# Predictions of a model fitted to DFT for materials that may not exist (not first-principles results)

Q: What does ML-r2SCAN give for the (0001) face of YbZrNbO6 [P-31c, no. 163] (from the bulk band edges)?
A: The ionisation energy is 7.62 eV.

Task: estimate the ML-r2SCAN, quasi-harmonic to first order result for YPdBi [F-43m, no. 216].
Answer: r2SCAN-calculated average linear thermal expansivity at T = 300 K 11.4 ppm/K

Q: What does ML-r2SCAN+rVV10 give for monolayer WSi2N4 on Ag(111)?
A: The unrelaxed separation energy per unit area is 0.45 J/m².

Task: estimate the ML-r2SCAN result for Mg2RhAuSb2 [P4/mmm, no. 123].
Answer: ħω_p 5.20 eV

Task: estimate the ML-r2SCAN result for RuB2 on InAs(001).
Answer: areal energy density of the interface 1.54 J/m²

Task: estimate the ML-r2SCAN result for the (0001) face of Y2Ti9Zn2Co4 [P3, no. 143].
Answer: surface energy per unit area 1.56 J/m²

Q: What does ML-r2SCAN give for amorphous Ti75Ga11Al14 (remark: a learned potential made the glass; the modulus is about 15% above a fully relaxed glass's)?
A: The Young's modulus is 110 GPa.

Q: What does ML-r2SCAN give for BaCd2PbF8 [R-3m]?
A: The bulk modulus K is 80 GPa.

Task: estimate the ML-BEEF-vdW, on RPBE's structures result for the (01-12) face of BiRuO5 [R-3c, no. 167].
Answer: E_ads(S) from BEEF-vdW 0.62 eV

Task: estimate the ML-r2SCAN+rVV10 with HSE06 band edges result for zinc incorporated on the gallium sublattice in SrLi3InGaSbTe4 [R3m, no. 160] (at the allowed chemical potentials that minimize its formation energy) (remark: further charges may be stable).
Answer: ΔH_f (E_F = E_VBM + E_g/2) 0.16 eV

Q: What does ML-r2SCAN+rVV10 give for amorphous (ZrO2)0.837(Al2O3)0.163 (remark: a learned potential made the glass)?
A: The formation energy per atom (E_form) is -3.55 eV/atom.

Q: What does ML-r2SCAN give for YSi/diamond(110)?
A: The areal energy density of the interface is 3.74 J/m².

Task: estimate the ML-r2SCAN+rVV10 result for MgV3Se4 [P-43m].
Answer: modulus of rigidity 9.2 GPa

Q: What does ML-r2SCAN+rVV10 give for amorphous Mg48Ta46Se6 (remark: a learned potential made the glass)?
A: The formation energy per atom (E_form) is 0.09 eV/atom.

Task: estimate the ML-r2SCAN result for Y5TiP6 [C2/m, no. 12].
Answer: estimated band gap 0.00 eV

Q: What does ML-r2SCAN+rVV10 give for CsKAgVS4 [Fdd2, no. 43]?
A: The effective mass of electrons is 4.7 m_e.

Q: What does ML-r2SCAN+rVV10 give for amorphous Lu44Ni40P16 oxide (remark: a learned potential made the glass)?
A: The density is 7.12 g/cm^3.

Q: What does ML-r2SCAN with HSE06 band edges give for Ba vacancy in BaSr2Hg3Se6 [Pna21] (in the growth that favours it most) (remark: further charges may be stable)?
A: The ΔH_f (E_F = E_VBM + E_g/2) is 1.17 eV.

Task: estimate the ML-r2SCAN+rVV10 result for HgO [I4/m].
Answer: effective mass of electrons 0.60 m_e

Task: estimate the ML-r2SCAN on a learned potential's paths result for Cu_i diffusion in ZnCu5Al3 [P63/mcm, no. 193] (path: the easiest).
Answer: E_mig 0.14 eV

Q: What does ML-r2SCAN with HSE06 band edges give for a selenium-on-beryllium antisite in ZnBeSe2 [Pna21, no. 33] (at the allowed chemical potentials that minimize its formation energy) (remark: further charges may be stable)?
A: The ΔH_f (E_F = E_VBM + E_g/2) is 2.10 eV.

Q: What does ML-r2SCAN give for the (01-13) face of CaLaMg2Sn2 [P-3m1, no. 164]?
A: The WF is 3.42 eV.

Q: What does ML-r2SCAN give for the (11-20) face of Cd3ScAlO6 [R3m, no. 160]?
A: The ionisation energy is 5.57 eV.

Q: What does ML-r2SCAN give for K2PtF6 [P-3m1, no. 164] (calculated at 300 K)?
A: The κ_lat without phonon-isotope scattering is 0.97 W m-1 K-1.

Task: estimate the ML-r2SCAN result for C13H15BrO3 [P21].
Answer: estimated band gap 3.81 eV

Task: estimate the ML-r2SCAN result for La3AlVS7 [P63, no. 173] (remark: without LO-TO splitting).
Answer: highest phonon wavenumber at q = 0 (without LO–TO splitting) 474 cm-1

Q: What does ML-HSE06 give for YBi3O6 [I-42m, no. 121]?
A: The ε_s is 39.6.

Task: estimate the ML-r2SCAN with HSE06's shift result for amorphous In70Si14Ga11W5 oxide (remark: a learned potential made the glass; this method failed a lab check).
Answer: estimated optical band gap E_g from the Tauc plot 2.93 eV

Q: What does ML-r2SCAN+rVV10 give for amorphous Al36Ge34La30 oxynitride with 20% N (remark: a learned potential made the glass)?
A: The formation energy per atom (E_form) is -2.54 eV/atom.

Q: What does ML-r2SCAN give for Sc2Ni5SnB2 [P4/mbm, no. 127]?
A: The estimated band gap is 0.00 eV.

Q: What does ML-r2SCAN+rVV10 give for the (100) face of Cs2RbSP3 [C2/c, no. 15]?
A: The ionisation energy is 2.50 eV.

Q: What does ML-r2SCAN give for In14SnBi [P4/mmm, no. 123]?
A: The ħω_p is 7.52 eV.